Surrogate-model predictions

surrogate r2SCAN+rVV10 run on hexagonal Mg(10-11)/cubic TaIr3(110) stack finished: work of interfacial separation = 3.94 J/m2
surrogate r2SCAN+rVV10 run on Pm-3m ThRh3(110) on P4/nmm ThOS(001) (remark: this method failed a lab check: work of separation) finished: work of interfacial separation = 2.23 J/m2
surrogate r2SCAN+rVV10 run on cubic VH2(111)/pyrite-type PdAs2(111) stack finished: work of interfacial separation = 1.67 J/m2
surrogate r2SCAN+rVV10 run on tetragonal NbPd3(101)/tetragonal Ba4As2O(101) stack (remark: this method failed a lab check: work of separation) finished: work of interfacial separation = 1.75 J/m2
surrogate r2SCAN+rVV10 run on D88 Ti5Si3(0001)/CaF2-type NiSi2(111) stack finished: work of interfacial separation = 3.22 J/m2
surrogate r2SCAN+rVV10 run on Pm-3m Pd3Sn(111) on Fm-3m Ir(100) finished: work of interfacial separation = 4.05 J/m2
surrogate r2SCAN+rVV10 run on trigonal MgBe2N2(0001)/tetragonal Bi2O2Se(103) stack finished: work of interfacial separation = 0.78 J/m2
surrogate r2SCAN+rVV10 run on α-Al(100)/orthorhombic FeSe2(101) stack (remark: this method failed a lab check: work of separation) finished: work of interfacial separation = 1.14 J/m2